{"formula": "K2Mn3H4P4O12", "sg": "R-3m, no. 166", "xc": "ML-r2SCAN+U", "electron effective mass [m_0]": 4.7}
{"formula": "LaZr30Co2Ge23", "sg": "I4/mmm", "case": "(116) surface", "xc": "ML-PBEsol", "γ_surf [J/m²]": 1.80}
{"formula": "β-Al0.25In0.5Ga1.25O3/β-In0.25Ga1.75O3 on β-Al0.5Ga1.5O3(001)", "xc": "an ML model of a dielectric-dependent hybrid + spin-orbit coupling", "remark": "this method failed a lab check", "conduction band offset (second layer relative to the first layer) [eV]": 0.06}
{"formula": "interface of InP0.5625As0.4375 with In0.375Al0.625As0.75P0.25, strained to AlSb (001)", "xc": "ML-HSE06 + spin-orbit coupling", "remark": "this method failed a lab check", "valence band offset (first layer relative to the second layer) [eV]": 0.00}
{"formula": "WNb3Te2S6", "sg": "Imm2, no. 44", "xc": "ML-r2SCAN", "shear elastic modulus [GPa]": 25.0}
{"formula": "Mo2Ta2O11(0001) surface", "sg": "R-3m, no. 166", "case": "from the bulk band edges", "xc": "ML-HSE06", "IP [eV]": 9.76}
{"formula": "GaTi4Te8", "sg": "F-43m", "case": "(110) surface", "xc": "an ML model of the study of adsorption in HSE06 (starting from r2SCAN's structures)", "E_ads(N) from HSE06 [eV]": -0.24}
{"formula": "Cs2Rb2FeSbF10", "sg": "P21/c", "case": "(001) surface, from the bulk band edges", "xc": "ML-HSE06", "IP [eV]": 5.93}
{"formula": "Al6RuNi5(110) surface", "sg": "Cmmm, no. 65", "xc": "ML-r2SCAN", "work function Φ [eV]": 4.58}
{"formula": "ordered La3Y2Al2.5Ga2.5O15", "sg": "P-1, no. 2", "xc": "ML-r2SCAN", "static dielectric constant κ": 24.4}
{"formula": "interface of Ga0.875In0.125P with Sn0.125Ge0.875, strained to GaP (110)", "xc": "ML-HSE06 + spin-orbit coupling", "remark": "this method failed a lab check", "conduction band offset (second layer relative to the first layer) [eV]": -0.72}
{"formula": "MgCa3Se3S", "sg": "P2_1, no. 4", "xc": "ML-HSE06 with spin-orbit coupling where it matters, over all directions", "electron effective mass [m_0]": 0.48}